A fitted model's guesses for real and hypothetical materials:

Within ML-r2SCAN+rVV10, Rb2YInI6 [No. 146] is found to have an average electron effective mass of 1.61 m_0.
MgZrTi2N [No. 71] was studied in ML-r2SCAN, where its bulk modulus equals 121 GPa.
a GaCu electrode on amorphous HfSiO4 was studied in ML-r2SCAN (remark: a learned potential made the glass), where its ideal work of separation with unrelaxed surfaces equals 0.36 J m⁻².
Within ML-r2SCAN with hybrid band edges, amorphous P0.8Hf0.2O2.4 on monolayer MoS2 (remark: a learned potential made the glass; this method failed a lab check) is found to have an electron tunneling barrier of 2.86 eV.
Sr2Cu5Al5 [No. 38] was studied in ML-r2SCAN, where its shear modulus μ equals 50 GPa.
C8H3NOS2 [P21/c] was studied in ML-HSE06, where its predicted electronic band gap equals 2.36 eV.
Si0.55Ca0.25Ba0.2O1.55 glass was studied in ML-r2SCAN with HSE06's shift (remark: a learned potential made the glass; this method failed a lab check), where its predicted band gap energy by the Tauc method equals 6.22 eV.
NaMgGdWO6 [No. 146] was studied in ML-r2SCAN, where its predicted electronic band gap equals 3.78 eV.